Compound; Space group; System; Functional; Remark; Result
Cu2PtRuO5; P4/mmm, no. 123; -; ML-r2SCAN; -; shear modulus 39.9 GPa
CaIn2CrF6; Pmmn, no. 59; -; ML-r2SCAN+U; without LO-TO splitting; highest zone-center phonon 457 cm⁻¹
A15 niobium; -; dilute Te solute; ML-r2SCAN; -; heat of solution from its element -0.91 eV
Nb2S3; C2/m; Nb and S on each other's sites, charge: 0; ML-r2SCAN+rVV10; -; energy to exchange two nearby atoms 6.64 eV
K2Cr3As3; P-6m2, no. 187; As and Cr on each other's sites, charge: 0; ML-r2SCAN; -; energy to exchange two nearby atoms 3.49 eV
Tb4Sc6Te15; C2/m, no. 12; -; ML-r2SCAN+D4; -; formation energy -1.52 eV per atom
ordered BaCu3Te1.5Se1.5; Pm-3n, no. 223; -; ML-r2SCAN+rVV10; -; shear modulus 18.5 GPa
film of fcc Cu(111) on β-Ba2TiO4(010); -; -; ML-r2SCAN+rVV10 with HSE06 band edges; this method failed a lab check; electron barrier 3.08 eV
Ca2Bi2S5; P-3m1, no. 164; (0001) face; ML-r2SCAN; -; ionization energy 6.78 eV
ordered Mg0.5Hg0.5In2Se2S2; P-4, no. 81; -; ML-r2SCAN; -; electronic permittivity by r2SCAN 6.21
RuMoS4; Cmm2, no. 35; neutral Vac_Ru center, under ruthenium-rich conditions; ML-r2SCAN+rVV10; -; formation energy 4.62 eV
Rh2In3Se; Fmm2; -; ML-r2SCAN; -; formation energy -0.46 eV per atom
TiCr2Te4; C2/m, no. 12; -; ML-r2SCAN; -; shear modulus 32.8 GPa
Ca3Mo2O9; P2/c; Li on Ca's site, in the growth that favours it most; ML-r2SCAN with HSE06 band edges; further charges may be stable; formation energy with Fermi level in mid gap 1.13 eV
a-Zr0.8Mg0.2O1.8–InGaSb2 interface; -; -; ML-r2SCAN with hybrid band edges; "a learned potential made the glass; this method failed a lab check"; electron barrier 2.60 eV
Sr2MnSbO6; I4/m; -; ML-HSE06; -; estimated band gap 2.10 eV
PbInO2; R-3m, no. 166; -; ML-r2SCAN; -; estimated band gap 0.00 eV
Ag3PTe4; Pmn21, no. 31; -; ML-r2SCAN; -; shear modulus 11.6 GPa
CaCuTi5; P4/mmm, no. 123; -; ML-r2SCAN; -; plasma frequency 2.31 eV
Au(100)/1L ZrS2 contact; -; -; ML-r2SCAN+rVV10; -; unrelaxed work of separation 0.73 J/m²
β-AlGaO3/β-AlInxGa1−xO3 (x = 0.25) heterostructure, coherently strained to (−201)-oriented β-Ga2O3; -; -; an ML model of a dielectric-dependent hybrid with spin–orbit coupling; this method failed a lab check; hole barrier from the first layer into the second -0.14 eV
wurtz-stannite Cu2ZnSiS4(010)/cubic TaN(100) interface; -; -; ML-r2SCAN+rVV10; this method failed a lab check; work of separation 1.04 J/m²
LaCa2Pt2AgZn3; Amm2; -; ML-r2SCAN; -; formation energy -0.69 eV per atom
ZnxMg1−xS (x = 0.4375)/AlxGa1−xAs (x = 0.6875) heterostructure, coherently strained to (001)-oriented AlP; -; -; ML-HSE06 with spin–orbit coupling; this method failed a lab check; hole barrier from the first layer into the second -1.99 eV